formula & space group & functional & electron work function [eV] \\
\hline
La$_{4}$GeTi$_{2}$(023) surface & No. 63 & ML-r2SCAN & 2.9 \\